Predictions of a model fitted to DFT for real and hypothetical materials (not calculations).

crystal	symmetry	system	method	remark	result
Ga8Si	Pmma, orthorhombic	-	ML-DFT-r2SCAN	-	mean phonon frequency 132 1/cm
Lu2FeSbO7	P-1, triclinic	T/K = 300	ML-r2SCAN+U	-	phonon frequency below which 50% of the heat is carried 52.3 1/cm
NaCr2Te4	R-3m, rhombohedral	-	ML-r2SCAN+rVV10	-	magnitude of the spin polarization at the Fermi level 37.5 %
PdPtCuAg	R3m	-	ML-DFT-r2SCAN	-	Im ε_inter at ħω = 0.5 eV 50
SrLaZn2In2	P-3m1, trigonal	-	ML-DFT-r2SCAN	-	product of resistivity and electron mean free path along the least favourable axis 38.3 ×10⁻¹⁶ Ω m²
AlAs	P63mc, hexagonal	carbon-for-arsenic substitution (C_As), Δμ at the growth limit of lowest defect ΔHf	ML-r2SCAN with HSE06 band edges	further charges may be stable	formation energy at the VBM for charge state 0 2.00 eV
Zr2Si3	Pmmn, orthorhombic	-	ML-DFT-r2SCAN	-	ρ 5.17 g/cc
Ra4AsPO	Cmcm, orthorhombic	-	ML-r2SCAN+rVV10	-	energy of the next conduction band above the lowest one 0.60 eV
HfFeRhAl	F-43m	-	ML-r2SCAN + SOC	-	spin splitting ΔCB 0.3 meV
ordered CuInSe1.5S0.5	C2, monoclinic	antimony-for-indium substitution (Sb_In), Δμ at the growth limit of lowest defect ΔHf	ML-r2SCAN with HSE06 band edges	further charges may be stable	formation energy at the VBM for charge state 0 0.88 eV
SrMgP2Se6	R3, rhombohedral	-	ML-r2SCAN+rVV10 and r2SCAN	-	h⁺ polaron binding energy 44 meV
KCeZnTe3	Cmcm	-	ML-r2SCAN+rVV10 shifted to the HSE06 gap	-	RI (long-wavelength limit) 2.36
P63/mmc Nb2GaC(0001) on P42/mnm RuO2(101), fit 3	-	-	ML-r2SCAN+rVV10	-	ΔΦ (Nb2GaC relative to RuO2) -0.45 eV
Cs2Ba3Zn18	P6/mmm, hexagonal	-	ML-r2SCAN+rVV10	-	density of states at the Fermi level 0.508 per eV per atom
AgLaNi2Sb2	P63/mmc	-	ML-DFT-r2SCAN	-	predicted band gap in the presence of spin-orbit coupling 0.00 eV
MoAl2O6	C2, monoclinic	-	ML-DFT-r2SCAN	-	predicted change in band gap per unit volumetric strain -0.07 eV